Machine-learning estimates, not calculations

| formula | system | functional | remark | (+1/0) charge transition level above the VBM [eV] |
|---|---|---|---|---|
| sapphire (Al2O3) | Zn substitutional on Al adjacent to a Fe substitutional on Al | ML-hybrid DFT (HSE06) | shallow levels aren't counted | 0.95 |